Task: estimate the ML-r²SCAN+rVV10 with HSE06 band edges result for ML TiS3 supported on Fe(110) (remark: this method failed a lab check).
Answer: Ec − EF at the interface 0.1 eV

Q: What does ML-r²SCAN+rVV10 with HSE06 band edges give for ML WSSe (Se side down) supported on CoSi2(110) (remark: this method failed a lab check)?
A: The Ec − EF at the interface is 1.1 eV.